Estimated by a model fitted to DFT

Q: What does ML-estimated HSE06 give for the Mg_Al-S_O pair in sapphire (Al2O3) (remark: shallow levels aren't counted)?
A: The position of the 0/-1 level above the VBM is 2.42 eV.

Q: What does ML-predicted HSE give for Sc on Hf's site next to interstitial vanadium (V, which isn't a vacancy) in monoclinic HfO2 [P21/c] (remark: shallow levels aren't counted)?
A: The (0/-) level relative to the valence band maximum is 4.3 eV.

Task: estimate the ML-HSE06 result for a nearest-neighbor pair of a Cu_i interstitial and a Co_C substitution in 4H-SiC [P63mc].
Answer: binding energy when E_F lies at the conduction band's bottom 0.49 eV

Task: estimate the ML-estimated HSE06 result for Ca in place of one Al atom paired with a K_i interstitial in w-AlN.
Answer: charge-conserving binding energy for Ca_Al(-1) + K_i(+1) → Ca_Al–K_i(0) 0.79 eV